Output of a DFT surrogate for real and hypothetical materials (not simulated directly):

crystal & space group & theory & remark & highest zone-center phonon frequency [cm-1] \\
\hline
Mg$_4$In$_5$Ga & #123 & ML-r2SCAN & without LO-TO splitting & 219 \\
CaGe$_4$O$_9$ & #85 & ML-r2SCAN & without LO-TO splitting & 925 \\
CuNb6O16 & Amm2 & ML-r2SCANh & without LO-TO splitting & 937 \\
Pt$_2$GeO$_6$ & #39 & ML-r2SCAN & without LO-TO splitting & 733 \\
BaGdAgSe$_3$ & #63 & ML-r2SCAN+rVV10 & without LO-TO splitting & 179 \\
RaY₂Se₄ & #62 & ML-r2SCAN+rVV10 & without LO-TO splitting & 224 \\
Cr3Cu & Pm-3n & ML-r2SCAN & without LO-TO splitting & 293 \\
Li$_2$PdCl$_4$ & #123 & ML-r2SCAN+rVV10 & without LO-TO splitting & 381 \\
Y2MgF8 & C2/m & ML-r2SCAN+U & without LO-TO splitting & 558 \\
Ba$_3$La$_2$Cu$_2$PtO$_{10}$ & #12 & ML-r2SCAN & without LO-TO splitting & 631 \\
BaFe$_4$O$_7$ & #176 & ML-r2SCAN+U & without LO-TO splitting & 771 \\
Sr$_2$GaBiO$_5$ & #147 & ML-r2SCAN+rVV10 & without LO-TO splitting & 721 \\
Y2MgGeO6 & P21/c & ML-HSE06 & without LO-TO splitting & 697 \\
CrNb$_2$O$_6$ & #9 & ML-r2SCANh & without LO-TO splitting & 856 \\
Cs6MnTePt2O7 & P-31m & ML-r2SCAN & without LO-TO splitting & 684 \\
AlTe & #166 & ML-r2SCAN+rVV10 & without LO-TO splitting & 435 \\
HoGaTeS$_2$ & #166 & ML-r2SCAN+rVV10 & without LO-TO splitting & 365 \\
CaNiSbO(PO$_4$)$_2$ & #62 & ML-r2SCAN+U & without LO-TO splitting & 1187 \\
CsFeMoO$_5$ & #108 & ML-r2SCAN & without LO-TO splitting & 958 \\
C$_{14}$H$_{17}$NO$_3$S & #4 & ML-HSE06 & without LO-TO splitting & 3221 \\
Ca$_6$Ge$_3$As$_2$N$_4$ & #1 & ML-r2SCAN+rVV10 & without LO-TO splitting & 715 \\
Sm$_3$CuGeS$_7$ & #173 & ML-r2SCAN & without LO-TO splitting & 427 \\
Y2CoGa8 & P4/mmm & ML-r2SCAN & without LO-TO splitting & 246 \\
Ni$_3$(TaO$_4$)$_2$ & #64 & ML-r2SCAN+U & without LO-TO splitting & 875 \\
Cs$_4$Os$_2$OCl$_{10}$ & #61 & ML-r2SCAN+rVV10 & without LO-TO splitting & 817 \\
Ba$_7$Hf(BO$_3$)$_6$ & #148 & ML-r2SCAN & without LO-TO splitting & 1323 \\
CdMg$_3$Te$_4$ & #2 & ML-HSEsol & without LO-TO splitting & 278 \\
SrCa$_8$Cu$_7$F$_{32}$ & #47 & ML-r2SCAN+U & without LO-TO splitting & 523 \\
AgCoSe$_2$ & #166 & ML-HSEsol & without LO-TO splitting & 322 \\
ZnCd$_4$S$_5$ & #160 & ML-r2SCAN+rVV10 & without LO-TO splitting & 323 \\
CaRh$_2$As$_2$ & #139 & ML-r2SCAN & without LO-TO splitting & 264 \\
AgZn$_2$GaSe$_4$ & #121 & ML-r2SCAN & without LO-TO splitting & 245 \\